Approximate values from a learned model:

ML-r2SCAN+rVV10 gives orthorhombic Ca2Sn3Sb6 [Pnma] a universal elastic anisotropy index of 0.4. ML-r2SCAN gives Hf2NiPdCu2Al2 [P-4m2] a universal elastic anisotropy index of 0.9. ML-r2SCAN gives tetragonal Sr2Zr4Al3Ag3N3 [P4/mmm] a universal elastic anisotropy index of 0.3. ML-r2SCAN gives LaCu2Ga3 [P4/mmm] a universal elastic anisotropy index of 0.4.